Estimates for ideal, clean interfaces

We ran surrogate r2SCAN+rVV10 on a cubic TbMg(110)/tetragonal Ni<sub>3</sub>P(100) stack and found that its work of separation is 3.32 J m-2.
We ran surrogate r2SCAN+rVV10 on a cubic ZnSe(111)A/cubic GaAs(111)B stack and found that its work of separation is 1.86 J m-2.
When a tetragonal V<sub>3</sub>B<sub>2</sub>(100)/cubic FeRh(110) stack is calculated with surrogate r2SCAN+rVV10, the work of separation is 4.8 J m-2.
When a cubic Pt(100)/trigonal AgScSe<sub>2</sub>(10-12) stack is calculated with surrogate r2SCAN+rVV10 (remark: this method failed a lab check: work of separation), the work of separation is 2.11 J m-2.
We ran surrogate r2SCAN+rVV10 on a cubic Ag(111)/rhombohedral La<sub>4</sub>Ti<sub>3</sub>O<sub>12</sub>(0001) stack (remark: this method failed a lab check: work of separation) and found that its work of separation is 0.72 J m-2.
We ran surrogate r2SCAN+rVV10 on Ga(010) bonded to TiSi(210) (remark: this method has passed no lab check, and failed one on pairs that react) and found that its work of separation is 2.01 J m-2.
When a cubic YPd<sub>3</sub>(110)/tetragonal Ir<sub>3</sub>Si(001) stack is calculated with surrogate r2SCAN+rVV10, the work of separation is 3.79 J m-2.
When a hexagonal Re(10-10)/orthorhombic YF<sub>3</sub>(010) stack is calculated with surrogate r2SCAN+rVV10 (remark: this method failed a lab check: work of separation), the work of separation is 0.49 J m-2.
We ran surrogate r2SCAN+rVV10 on a tetragonal Sn(101)/cubic Co(111) stack and found that its work of separation is 2.8 J m-2.
We ran surrogate r2SCAN+rVV10 on a tetragonal MoSi<sub>2</sub>(101)/cubic Pb(111) stack and found that its work of separation is 1.63 J m-2.
We ran surrogate r2SCAN+rVV10 on a cubic Pt(100)/cubic Cu(111) stack and found that its work of separation is 4.13 J m-2.
We ran surrogate r2SCAN+rVV10 on a cubic Co<sub>2</sub>MnGe(100)/tetragonal AlInP<sub>2</sub>(001) [zincblende (100)] stack (remark: this method failed a lab check: work of separation) and found that its work of separation is 2.62 J m-2.
When a hexagonal V<sub>2</sub>AlC(0001)/orthorhombic PtGe(001) stack is calculated with surrogate r2SCAN+rVV10, the work of separation is 3.79 J m-2.
We ran surrogate r2SCAN+rVV10 on an orthorhombic NaMgF<sub>3</sub>(001)/orthorhombic Gd<sub>3</sub>NbO<sub>7</sub>(100) stack and found that its work of separation is 1.48 J m-2.
When a tetragonal WSi<sub>2</sub>(001)/TiO<sub>2</sub>(100) [P4<sub>2</sub>/mnm] stack is calculated with surrogate r2SCAN+rVV10 (remark: this method failed a lab check: work of separation), the work of separation is 1.73 J m-2.
When a tetragonal CoPt(100)/orthorhombic PdSe<sub>2</sub>(001) stack is calculated with surrogate r2SCAN+rVV10 (remark: this method failed a lab check: work of separation), the work of separation is 1.93 J m-2.